A fitted model's guesses for materials that may not exist (not calculations).

ML-r2SCAN+rVV10 with HSE06 band edges run on Na(110)/Zr-terminated SrZrO3(101) interface finished: E_c − E_F at the interface = 0.54 eV